A fitted model's guesses for materials that may not exist

rhombohedral CuInO$_2$(01$\bar{1}$2) with an orthorhombic Gd$_3$GaO$_6$(110) overlayer by ML-r2SCAN+rVV10 (remark: this method failed a lab check) => work of separation per unit area 1.25 J/m^2